Surrogate-model predictions

We ran estimated r2SCAN+rVV10 on P63/mcm Zr5Ge3(10-10) on I4/m Zr5Te4(100) and found that its work of separation is 1.7 J/m².

We ran estimated r2SCAN+rVV10 on a monoclinic ZnWO$_{4}$(110)/orthorhombic PdF$_{4}$(110) junction and found that its work of separation is 1.21 J/m².

When a cubic Ni$_{3}$Ge(111)/trigonal SiTe$_{2}$(0001) junction is calculated with estimated r2SCAN+rVV10, the work of separation is 1.58 J/m².

When a cubic Co$_{2}$MnAl(100)/orthorhombic HfSi$_{2}$(010) junction is calculated with estimated r2SCAN+rVV10, the work of separation is 4.4 J/m².

When a cubic AuZn(100)/tetragonal Ta$_{2}$Ni(101) junction is calculated with estimated r2SCAN+rVV10, the work of separation is 3.96 J/m².

We ran estimated r2SCAN+rVV10 on the Ce(111)/SrSnO$_{3}$(001) interface (remark: this method failed a lab check: a work of adhesion's change between two substrates) and found that its work of separation is 3.66 J/m².

We ran estimated r2SCAN+rVV10 on a cubic Co(110)/cubic YP(100) junction and found that its work of separation is 2.15 J/m².

We ran estimated r2SCAN+rVV10 on a trigonal Ta$_{2}$N(11-2-1)/cubic PbF$_{2}$(110) junction (remark: this method failed a lab check: work of separation) and found that its work of separation is 1.45 J/m².

When the Cu(001)/TiAl-terminated Ti$_{3}$AlN(001) interface is calculated with estimated r2SCAN+rVV10 (remark: this method has passed no lab check, and failed one on pairs that react), the work of separation is 3.1 J/m².

We ran estimated r2SCAN+rVV10 on a hexagonal YCuO$_{2}$(11-22)/monoclinic Li$_{3}$TaO$_{4}$(001) junction and found that its work of separation is 1.39 J/m².

We ran estimated r2SCAN+rVV10 on an orthorhombic Pb$_{2}$OClF(010)/orthorhombic YCuS$_{2}$(100) junction and found that its work of separation is 0.7 J/m².

When a cubic Cu(110)/tetragonal In(110) junction is calculated with estimated r2SCAN+rVV10, the work of separation is 2.21 J/m².

We ran estimated r2SCAN+rVV10 on Pm-3m ScAl3(100) on Pm-3m UO3(100) (remark: this method failed a lab check: work of separation) and found that its work of separation is 2.85 J/m².

We ran estimated r2SCAN+rVV10 on a cubic Rh$_{2}$P(111)/tetragonal ZrSiO$_{4}$(100) junction (remark: this method failed a lab check: work of separation) and found that its work of separation is 0.78 J/m².

When a hexagonal YGa$_{2}$(10-11)/orthorhombic Sn$_{2}$S$_{3}$(001) junction is calculated with estimated r2SCAN+rVV10 (remark: this method failed a lab check: work of separation), the work of separation is 1.18 J/m².

When a hexagonal ZrB$_{2}$(0001)/cubic YNiBi(110) junction is calculated with estimated r2SCAN+rVV10 (remark: this method failed a lab check: work of separation), the work of separation is 3.04 J/m².

When C2/m CuAl(10-1) on P63/mmc VP(10-10) is calculated with estimated r2SCAN+rVV10, the work of separation is 2.13 J/m².

When a cubic BaO(100)/rhombohedral La$_{2}$GeI$_{2}$(0001) junction is calculated with estimated r2SCAN+rVV10, the work of separation is 0.32 J/m².

When a cubic MgAg(100)/rhombohedral Ni$_{3}$C(10-14) junction is calculated with estimated r2SCAN+rVV10, the work of separation is 3.14 J/m².

When R3m InSe(0001) on P-3m1 BaMg2Sb2(0001) is calculated with estimated r2SCAN+rVV10, the work of separation is 0.3 J/m².

When a cubic Ta(110)/cubic ScPt$_{3}$(100) junction is calculated with estimated r2SCAN+rVV10, the work of separation is 6.07 J/m².

We ran estimated r2SCAN+rVV10 on a monoclinic CoGe(100)/trigonal SnS$_{2}$(0001) junction (remark: this method failed a lab check: work of separation) and found that its work of separation is 0.93 J/m².

When a cubic Ir(110)/rhombohedral AlF$_{3}$(10-14) junction is calculated with estimated r2SCAN+rVV10 (remark: this method failed a lab check: work of separation), the work of separation is 0.75 J/m².

When a cubic Cs(100)/cubic Th(100) junction is calculated with estimated r2SCAN+rVV10, the work of separation is 0.44 J/m².